Within ML-r2SCAN meta-GGA, the Ti5Ge3/ZnS (110) contact is found to have a specific interfacial energy of 0.17 J/m².
Within ML-r2SCAN+rVV10, BAlTiYOx glass (B:Al:Ti:Y = 41:29:19:11) (remark: a learned potential made the glass) is found to have a mass density (ρ) of 3.14 g/cm^3.
Within ML-r2SCAN meta-GGA, SiZr2O6 (space group #65) is found to have an estimated band gap E_g of 3.11 eV.
The (0001) facet of GeTiO2 (space group #166) was studied in ML-r2SCAN meta-GGA, where its hydrogen adsorption energy calculated with the r²SCAN functional equals -0.23 eV.